* BL LaI2: ML-r2SCAN+rVV10 (remark: this method failed a lab check) energy per unit area required to separate the layers 0.211 J/m^2
* NiSbPO6 (P6_3mc), W_Sb defect: ML-HSE06 (remark: further charges may be stable) (−/0) thermodynamic transition level above the valence band edge 4.11 eV
* TiZnAg2S4 (I-4): ML-r2SCAN+rVV10 electron effective mass m* 1.23 m_e
* YH15C18Br3Cl (P-1): ML-r2SCAN+rVV10 hole eff. mass 2.58 m_e
* AgTaCs6I7Br2 (Cmmm): ML-HSE06 estimated bandgap 1.80 eV
* SiC(110) (F-43m) covered by Pd(100): ML-r2SCAN+rVV10 (remark: this method failed a lab check) work per unit area to separate the interface into two free surfaces 3.76 J/m^2
* stannous sulfide (SnS) (Cmcm), F_i defect: an ML model of the study of a defect (r2SCAN+rVV10, against HSE06's band edges) (remark: further charges may be stable) ΔE_f of the defect at midgap under optimal growth conditions for its formation 1.05 eV
* Co13Ca3 (Pm-3m), (111) surface: ML-RPBE RPBE ΔE_ads(*S) -2.54 eV
* LiNbN2 (P3m1): ML-r2SCAN high-frequency dielectric constant 9.2
* CeSb3O6 (P2_1/m): ML-r2SCAN+rVV10 electron effective mass m* 1.00 m_e
* Y2C/6H-SiC(000-1) interface: ML-r2SCAN interface energy 0.99 J/m^2
* CdTe/CdS0.375Se0.375Te0.25 heterojunction (substrate: InP(001)): ML-HSE06 + SOC (remark: this method failed a lab check) conduction band offset ΔE_c (positive if lower in CdTe) -0.60 eV
* Cr(110) on a FeSi-structured CoSi(001) substrate: ML-r2SCAN+rVV10 (remark: this method failed a lab check) reversible work per unit area to separate the interface into two free surfaces 4.06 J/m^2
* Hf2NI2 (P-3c1), (10-14) surface: ML-BEEF-vdW, on RPBE's structures E_ads of OH (BEEF-vdW) -1.30 eV
* Ga2Ge2O7 (Fd-3m): ML-r2SCAN, quasi-harmonic to first order average linear CTE at room temperature (r2SCAN) 9.4 10⁻⁶/K
* In2CdCl2F2 (C2/m): ML-r2SCAN+rVV10 formation energy -1.66 eV/atom
* ZnSe0.9375Te0.0625/Si heterojunction (substrate: GaAs(001)): ML-HSE06 + SOC (remark: this method failed a lab check) valence band offset ΔE_v (positive if lower in Si) -0.65 eV
* AlFe2Pa (Fm-3m): ML-r2SCAN estimated bandgap 0.00 eV
* PbNa4Se4 (C2/m): ML-r2SCAN+rVV10 electron effective mass m* 0.37 m_e
* VCoN2 (Pna2_1): ML-r2SCAN intrinsic resistivity at 300 K 59 μΩ cm
* Zr7MnBa8O24 (Pm-3m): ML-r2SCAN hole eff. mass 2.24 m_e
* amorphous SiO2–HfO2 dielectric stack incorporating a layer of Ta–Zr–O with cation fractions of 75% Ta and 25% Zr: ML-r2SCAN (remark: a learned potential made the glass; this method failed a lab check; the HfO2 is largely crystalline) threshold voltage shift ΔV_th -0.155 V
* NdPdGa (P-62m), (30-31) surface: ML-r2SCAN E_vac − E_F 3.44 eV
* Cu2HgGeTe2S2 (C2): ML-r2SCAN+rVV10 Tr(κ_L)/3 of the isotopically pure material at room temperature (BTE, r2SCAN functional) 1.53 W m⁻¹ K⁻¹